# Learned estimates of DFT results

compound, symmetry, system, method, remark, result
SrPb(BO3)2, R-3, -, ML-DD-r2SCANH with spin-orbit coupling, -, DD-r2SCANH minimum direct gap minus fundamental gap 0.524 eV
monoclinic K2CuHCl6, P21/c, -, ML-r2SCAN + SOC, -, spin-splitting coefficient α for conduction electrons 0.0000 eV Å
orthorhombic FeScS3, Pnma, -, ML-r2SCAN+U shifted to the HSE06 gap, -, refractive index n (λ = 589 nm) 4.03
orthorhombic Ba2CaCrN4, Pmmn, -, ML-DFT-r2SCAN, -, mean atomic volume 17.8 Å³/atom
rhombohedral Rh3Sn2S2, R-3m, -, ML-DFT-r2SCAN, -, atomization energy per atom 4.61 eV atom⁻¹
monoclinic Sr2GeO4, P21/c, -, ML-r2SCAN shifted to the HSE06 gap, -, Δn (long-wavelength limit) 0.0231
orthorhombic Mg2AsN3, Cmc21, -, ML-DFT-r2SCAN, -, largest effective e31 of a substrate-clamped film 1.68 C/m2
rhombohedral Mg3(LaO3)2, R-3c, -, ML-r2SCAN shifted to the HSE06 gap, -, long-wavelength index of refraction 1.94
In0.0625Al0.9375P/Si0.125Ge0.875 on GaAs(001), -, -, ML-HSE06 + SOC, -, estimated energy gap of the first layer 1.89 eV
tetragonal Rh4Ni3, I4/mmm, -, ML-DFT-r2SCAN, -, imaginary dielectric function ε2 (interband only) at 0.5 eV 168
CuAl2-type Ta2B(101) covered by Cu3Au(111), -, -, ML-r2SCAN+rVV10, this method failed a lab check, equilibrium wetting angle θeq 0 °
orthorhombic La6AuPd5, Immm, -, ML-DFT-r2SCAN, -, imaginary dielectric function ε2 (interband only) at 1.5 eV 11.7
tetragonal PrDy3Cu6Ni7P3, P422, -, ML-DFT-r2SCAN, -, reflectivity for light of wavelength 633 nm 55.3 %
rhombohedral Ba3Y3MgS8, R3m, -, ML-r2SCAN+rVV10, -, reflectivity for light of wavelength 650 nm 9.6 %
rhombohedral Ca2OS, R-3m, "oxygen interstitial, in the growth that favours it most", ML-r2SCAN+rVV10 with HSE06 band edges, further charges may be stable, formation energy at the VBM for charge state +1 1.41 eV
tetragonal Hf2Rh3, P4/nmm, -, ML-DFT-r2SCAN, -, maximum ρλ over the transport axes 23.3 ×10⁻¹⁶ Ω m²
Co5Si3, C2/c, (110) surface, ML-DFT-r2SCAN, -, average surface stress (fxx + fyy)/2 (positive in tension) 3.17 N/m
orthorhombic AgClAt2, Ibam, -, "ML-HSEsol, of the electrons alone, at long wavelengths", -, birefringence Δn 0.808
orthorhombic Y3RhIr2Ga2Sn, Fmm2, -, ML-DFT-r2SCAN, -, imaginary dielectric function ε2 (interband only) at 2 eV 14.4
triclinic Ni7ZnSn4, P-1, -, ML-DFT-r2SCAN, -, imaginary dielectric function ε2 (interband only) at 5 eV 11.0
triclinic Si5Ni4Bi4Ir, P-1, -, ML-r2SCAN+rVV10, -, Fermi-level density of states 0.319 per eV per atom
hexagonal CdS(11-20) covered by CoGa3(001), -, -, ML-r2SCAN+rVV10, -, shortest interatomic distance across the interface 2.29 Å
orthorhombic Y3Ag5Al6, Immm, -, ML-DFT-r2SCAN, -, B/G 1.82
monoclinic Ta3NbBi10O25, Pm, -, ML-r2SCAN + SOC, -, valence-band spin splitting Δv 0.79 meV